Ca3In2Sn4 in C2/m by ML-r2SCAN meta-GGA -> absorption cross section per particle volume (C_abs/V) for a small sphere immersed in water, 400 to 700 nm 11.0 μm²/μm³
monoclinic Mg4InGaCu in Pc, no. 7 by ML-r2SCAN meta-GGA -> absorption cross section per particle volume (C_abs/V) for a small sphere immersed in water, 400 to 700 nm 8.62 μm²/μm³
monoclinic La4BAl in P21/m, no. 11 by ML-r2SCAN meta-GGA -> absorption cross section per particle volume (C_abs/V) for a small sphere immersed in water, 400 to 700 nm 16.4 μm²/μm³
monoclinic Pd3PtSe8 in C2/m, no. 12 by ML-r²SCAN+rVV10 -> absorption cross section per particle volume (C_abs/V) for a small sphere immersed in water, 400 to 700 nm 13.8 μm²/μm³
monoclinic Y2CuSi2 in C2/m, no. 12 by ML-r2SCAN meta-GGA -> absorption cross section per particle volume (C_abs/V) for a small sphere immersed in water, 400 to 700 nm 14.4 μm²/μm³
tetragonal Hf3Mg2Al3Fe3 in P4mm, no. 99 by ML-r2SCAN meta-GGA -> absorption cross section per particle volume (C_abs/V) for a small sphere immersed in water, 400 to 700 nm 11.6 μm²/μm³
orthorhombic CaBi5 in Cmmm, no. 65 by ML-r²SCAN+rVV10 -> absorption cross section per particle volume (C_abs/V) for a small sphere immersed in water, 400 to 700 nm 10.6 μm²/μm³
tetragonal NbPd4In5 in P4/mmm, no. 123 by ML-r2SCAN meta-GGA -> absorption cross section per particle volume (C_abs/V) for a small sphere immersed in water, 400 to 700 nm 20.9 μm²/μm³
tetragonal Ca2Pt6B in P4/mmm, no. 123 by ML-r2SCAN meta-GGA -> absorption cross section per particle volume (C_abs/V) for a small sphere immersed in water, 400 to 700 nm 15.0 μm²/μm³
hexagonal Y2MgIn2C in P6/mmm, no. 191 by ML-r2SCAN meta-GGA -> absorption cross section per particle volume (C_abs/V) for a small sphere immersed in water, 400 to 700 nm 16.9 μm²/μm³
hexagonal VPt3Sn2 in P63/mmc, no. 194 by ML-r2SCAN meta-GGA -> absorption cross section per particle volume (C_abs/V) for a small sphere immersed in water, 400 to 700 nm 13.5 μm²/μm³
Mo2TiNbO in Fmm2 by ML-r2SCAN meta-GGA -> absorption cross section per particle volume (C_abs/V) for a small sphere immersed in water, 400 to 700 nm 10.4 μm²/μm³
orthorhombic Hf16Zr3Cu9Pt4 in Pmm2, no. 25 by ML-r2SCAN meta-GGA -> absorption cross section per particle volume (C_abs/V) for a small sphere immersed in water, 400 to 700 nm 16.8 μm²/μm³
monoclinic YIr4Au8 in C2/m, no. 12 by ML-r2SCAN meta-GGA -> absorption cross section per particle volume (C_abs/V) for a small sphere immersed in water, 400 to 700 nm 14.9 μm²/μm³
tetragonal Hf2AlAu in P4mm, no. 99 by ML-r2SCAN meta-GGA -> absorption cross section per particle volume (C_abs/V) for a small sphere immersed in water, 400 to 700 nm 14.8 μm²/μm³
rhombohedral Ba2In3Ga8Ni2Ir in R-3m, no. 166 by ML-r2SCAN meta-GGA -> absorption cross section per particle volume (C_abs/V) for a small sphere immersed in water, 400 to 700 nm 14.3 μm²/μm³
orthorhombic Zr3Mg2Zn9 in Immm, no. 71 by ML-r2SCAN meta-GGA -> absorption cross section per particle volume (C_abs/V) for a small sphere immersed in water, 400 to 700 nm 16.2 μm²/μm³
orthorhombic Y2Pd2Sn in Immm, no. 71 by ML-r2SCAN meta-GGA -> absorption cross section per particle volume (C_abs/V) for a small sphere immersed in water, 400 to 700 nm 19.9 μm²/μm³
rhombohedral La3Y3Er10ZnGa in R-3m, no. 166 by ML-r2SCAN meta-GGA -> absorption cross section per particle volume (C_abs/V) for a small sphere immersed in water, 400 to 700 nm 18.5 μm²/μm³
orthorhombic TiP2 in Pnma, no. 62 by ML-r2SCAN meta-GGA -> absorption cross section per particle volume (C_abs/V) for a small sphere immersed in water, 400 to 700 nm 7.23 μm²/μm³
Sc2PtCu in Amm2 by ML-r2SCAN meta-GGA -> absorption cross section per particle volume (C_abs/V) for a small sphere immersed in water, 400 to 700 nm 22.1 μm²/μm³
monoclinic Hf14BiPd7Rh8 in C2/c, no. 15 by ML-r2SCAN meta-GGA -> absorption cross section per particle volume (C_abs/V) for a small sphere immersed in water, 400 to 700 nm 15.1 μm²/μm³
tetragonal HfFeCuIn in P4mm, no. 99 by ML-r2SCAN meta-GGA -> absorption cross section per particle volume (C_abs/V) for a small sphere immersed in water, 400 to 700 nm 13.5 μm²/μm³
cubic Y3ZnN in Pm-3m, no. 221 by ML-r2SCAN meta-GGA -> absorption cross section per particle volume (C_abs/V) for a small sphere immersed in water, 400 to 700 nm 15.0 μm²/μm³
rhombohedral Cd4CoCu2Ag in R-3m, no. 166 by ML-r2SCAN meta-GGA -> absorption cross section per particle volume (C_abs/V) for a small sphere immersed in water, 400 to 700 nm 15.6 μm²/μm³
orthorhombic Ca2LaZn2Sn in Amm2, no. 38 by ML-r2SCAN meta-GGA -> absorption cross section per particle volume (C_abs/V) for a small sphere immersed in water, 400 to 700 nm 24.0 μm²/μm³
monoclinic AgSe8Ga2 in C2/m, no. 12 by ML-r2SCAN meta-GGA -> absorption cross section per particle volume (C_abs/V) for a small sphere immersed in water, 400 to 700 nm 10.7 μm²/μm³
tetragonal Zr3MnSn2Ir3Rh3 in I-4m2, no. 119 by ML-r2SCAN meta-GGA -> absorption cross section per particle volume (C_abs/V) for a small sphere immersed in water, 400 to 700 nm 9.7 μm²/μm³
rhombohedral Pd2Au4GaPb in R-3m, no. 166 by ML-r2SCAN meta-GGA -> absorption cross section per particle volume (C_abs/V) for a small sphere immersed in water, 400 to 700 nm 19.3 μm²/μm³
tetragonal Sr4RuCu3 in P4/mmm, no. 123 by ML-r2SCAN meta-GGA -> absorption cross section per particle volume (C_abs/V) for a small sphere immersed in water, 400 to 700 nm 29.9 μm²/μm³
Ag8Pd14PtAu in P-1 by ML-r2SCAN meta-GGA -> absorption cross section per particle volume (C_abs/V) for a small sphere immersed in water, 400 to 700 nm 19.5 μm²/μm³
Ti2Zn4Ni3 in C2/m by ML-r2SCAN meta-GGA -> absorption cross section per particle volume (C_abs/V) for a small sphere immersed in water, 400 to 700 nm 11.3 μm²/μm³